Estimates for ideal, clean interfaces

Crystal  Method  Remark  Work of separation [J/m²]
L12 CuAu3 (100)/fcc Pt (111)  surrogate r2SCAN+rVV10  -  3.57
Imm2 Cu2SnTe3(010) on P63/mmc GaS(0001)  surrogate r2SCAN+rVV10  this method failed a lab check: work of separation  0.19
P-3m1 NiTe2(0001) on P41212 TeO2(110)  surrogate r2SCAN+rVV10  this method failed a lab check: work of separation  0.23
P6422 TaSi2(10-10) on Pm-3m ZrIr3(110)  surrogate r2SCAN+rVV10  -  5.72
anti-ThCr2Si2-type Gd2BiO2 (103)/bcc Mo (110)  surrogate r2SCAN+rVV10  -  2.36
I-42m V3S(101) on Fd-3m HfMo2(111)  surrogate r2SCAN+rVV10  -  4.61
bcc W (110)/tetragonal Zr3Te (110)  surrogate r2SCAN+rVV10  -  4.59
fcc Co (100)/β-Mg2V2O7 (010)  surrogate r2SCAN+rVV10  this method failed a lab check: work of separation  1.57
hexagonal Ti3Se4 (11-20)/orthorhombic PdSi (101)  surrogate r2SCAN+rVV10  -  0.94
CsCl-type NdCd (110)/monoclinic MgGeO3 (110)  surrogate r2SCAN+rVV10  this method failed a lab check: work of separation  1.45
Pm-3m TiRe(100) on Pm-3m TiRu(110)  surrogate r2SCAN+rVV10  -  5.12
trigonal Ta2C (10-10)/orthorhombic LaYO3 (110)  surrogate r2SCAN+rVV10  this method failed a lab check: work of separation  2.68
cubic Cu3Au (111)/cubic AlP (111)B  surrogate r2SCAN+rVV10  this method failed a lab check: work of separation  1.74
cubic C (110)/tetragonal Sr4As2O (001)  surrogate r2SCAN+rVV10  -  1.21
Im-3m Fe(111) on Fm-3m CaS(100)  surrogate r2SCAN+rVV10  this method failed a lab check: work of separation  0.83
cubic LaPd3 (100)/monoclinic Ni5Ge3 (100)  surrogate r2SCAN+rVV10  -  3.27